## cubic Nb$_{3}$PbI (space group No. 221)
ML-r2SCAN+rVV10 results
reflectance (dip in reflectance): 47.4 %

## tetragonal Sc$_{2}$SeS (space group No. 123)
ML-r2SCAN+rVV10 results
reflectance (dip in reflectance): 5.8 %

## CaPtZn5 (space group P4/mmm)
ML-DFT-r2SCAN results
reflectance (dip in reflectance): 54.7 %

## Sr2NiSi (space group R3m)
ML-r2SCAN+rVV10 results
reflectance (dip in reflectance): 40.9 %

## Sr8In16Ga12Sn3Ge (space group C2/m)
ML-DFT-r2SCAN results
reflectance (dip in reflectance): 62.9 %

## monoclinic TaTiC (space group No. 12)
ML-DFT-r2SCAN results
reflectance (dip in reflectance): 42.6 %

## orthorhombic Mg$_{5}$In$_{2}$Sn (space group No. 71)
ML-DFT-r2SCAN results
reflectance (dip in reflectance): 76.3 %

## orthorhombic Ho$_{3}$Pd$_{4}$Ge$_{4}$ (space group No. 71)
ML-DFT-r2SCAN results
reflectance (dip in reflectance): 40.8 %